Surrogate-model predictions

monoclinic HfO2, Ni_i defect adjacent to a single B atom replacing Hf
functional: ML-HSE06
remark: shallow levels aren't counted
transition level above valence band (-2/-3): 5.21 eV